compound & space group & system & theory & remark & result \\
\hline
amorphous Al$_{0.61}$Si$_{0.39}$O$_{0.711}$N$_{0.656}$ & - & - & ML-r2SCAN with HSE06's shift & a learned potential made the glass; this method failed a lab check & estimated optical gap E$_{opt}$ from Tauc extrapolation 4.9 eV \\
ClN$_{2}$SbSr (1 0 0) & P2$_{1}$/m, No. 11 & - & ML-r2SCAN meta-GGA & - & IP 5.8 eV \\
LaZnAl & Pnma & - & ML-r2SCAN meta-GGA & - & Drude plasma energy ħΩ_p 2.1 eV \\
zirconium nitride (1 0 0) & Fm-3m, No. 225 & - & ML-r2SCAN meta-GGA & - & γ$_{surf}$ 1.6 J m-2 \\
AsBiTe$_{3}$ & P2$_{1}$/m, No. 11 & P$_{\mathrm{As}}$ center & an ML model of the study of a defect (r2SCAN+rVV10, against HSE06's band edges) & further charges may be stable & defect formation energy for a midgap Fermi level, minimized over the allowed atomic chemical potentials 0.2 eV \\
Sr2SiNi2SnO8 & P212121 & - & ML-r2SCAN meta-GGA & without LO-TO splitting & highest phonon wavenumber at q = 0 (without LO–TO splitting) 940 1/cm \\
FeGa$_{2}$O$_{12}$P$_{3}$ & C2, No. 5 & - & ML-r2SCAN+U & - & bulk modulus B$_{0}$ 28 GPa \\
Al$_{2}$CV$_{3}$ & P4$_{1}$32, No. 213 & - & ML-r2SCAN meta-GGA & without LO-TO splitting & highest phonon wavenumber at q = 0 (without LO–TO splitting) 694 1/cm \\
AlNi$_{6}$Ta$_{3}$Zn$_{2}$ & Immm, No. 71 & - & ML-r2SCAN meta-GGA & - & bulk modulus B$_{0}$ 208 GPa \\
hexagonal pentatitanium trisilicide & - & - & ML-r2SCAN meta-GGA & - & plasma energy ħω_p (r2SCAN) 2.5 eV \\
Rb2U2PuS6 & C2/m & - & ML-r2SCAN+rVV10 & without LO-TO splitting & highest phonon wavenumber at q = 0 (without LO–TO splitting) 278 1/cm \\
monolayer Sb2Te3 on Pb(100) & - & - & ML-r2SCAN+rVV10 & - & unrelaxed work of separation W$_{sep}$ 0.4 J m-2 \\
Ba$_{12}$Co$_{5}$Hf$_{5}$O$_{30}$ & P1, No. 1 & - & ML-r2SCAN+U & - & enthalpy of formation -2.9 eV/atom \\
In$_{2}$Pd$_{8}$Pt & C2/m, No. 12 & V$_{\mathrm{In}}$ (q = 0) center, In-rich conditions & ML-r2SCAN meta-GGA & - & E$_{f}$ 2.9 eV \\
GaRu$_{3}$W$_{2}$ (1 1 0) & P4/mmm, No. 123 & - & ML-r2SCAN meta-GGA & - & electron work function 4.8 eV \\
strontium selenogallate (0 1 0) & P-1, No. 2 & from the bulk band edges & ML-HSE06 hybrid DFT & - & IP 5.2 eV \\